Al10Ca2O31Si6Ti (space group P63) | ML-r2SCAN meta-GGA | bandgap pressure coefficient α_P: 19 meV/GPa
Pd4AgGa (space group C2/m) | ML-r2SCAN meta-GGA | density of states at the Fermi level with spin-orbit coupling: 0.351 per eV per atom
LiMnFeO3 (space group Cm) | ML-r2SCAN+U | vibrational contribution to the free energy at 200 K: 55.3 meV atom⁻¹
Y3O4F (space group Cc), at 300 K | ML-r2SCAN meta-GGA | 50% thermal conductivity accumulation frequency: 61.6 cm⁻¹
intermetallic ScFeMgAl (space group P4mm) | ML-r2SCAN meta-GGA | K: 69 GPa
O5PW (space group Cc) | ML-r2SCAN+U | Debye temperature from the mean lattice vibrational frequency: 933 K
Sc2GaVO6 (scandium gallium vanadium oxide) (space group Ibca) | ML-r2SCAN+U shifted to the HSE06 gap | index of refraction n for 589 nm light: 2.04
intermetallic TiRu7 (space group P4/mmm) | ML-r2SCAN meta-GGA | Poisson's ratio: 0.265
InScSnO5 (indium scandium tin oxide) (space group C2/c) | ML-r2SCAN meta-GGA | m_h* (DOS): 4.4 m_0
zircon-type O4VY | ML-r2SCAN meta-GGA | magnetization M: 0.000 μB/atom
N7PSr5W (space group Amm2) | ML-r2SCAN+rVV10 | predicted minimum direct band gap: 2.17 eV
Ca3Np3Te4Se4 (space group Pca21) | ML-r2SCAN+rVV10 | absorptive part ε_2 of the interband dielectric function averaged from 800 to 2500 nm: 2.4